AlGaN$_2$(000$\bar{1}$) covered by CrP$_2$
functional: ML-r²SCAN with HSE06 band edges
remark: this method failed a lab check
electron barrier: 1.46 eV